amorphous Ga0.08Sb0.22Se0.7 by ML-r²SCAN with HSE06's shift (remark: a learned potential made the glass; this method failed a lab check) => predicted optical gap E_opt from Tauc extrapolation 1.24 eV
FrCs3F20 [P63/mmc], Cl incorporated on the F sublattice by ML-r²SCAN with HSE06 band edges (remark: further charges may be stable) => trap level Et − Ev (0/+) 1.25 eV
Li3GeSb3Te7 [R3m] by ML-DFT (r2SCAN) => high-frequency dielectric constant 21.3
BiScO3/PbHfO3 heterostructure, pseudomorphic on Ba0.5Pb0.5TiO3(001) by an ML model of a dielectric-dependent hybrid + SOC (remark: this method failed a lab check) => barrier height for electrons going from BiScO3 to PbHfO3 -0.46 eV
O2CaAl2Ge2 [P2/c] by ML-DFT (r2SCAN) => plasma frequency 3.22 eV
Tb2(CN2)NBr [Cmmm] by ML-DFT (r2SCAN) => high-frequency dielectric constant 4.85
amorphous Si–C–H (68 at.% Si, 18 at.% C and 14 at.% H, ρ = 2.323 g/cm³) by ML-DFT (r2SCAN) (remark: a learned potential made the glass) => zero-frequency dielectric constant 15.3
Rb3AuSe4 [P1], T/K = 300 by ML-DFT (r2SCAN) => κL (isotopically pure) 0.39 W m⁻¹ K⁻¹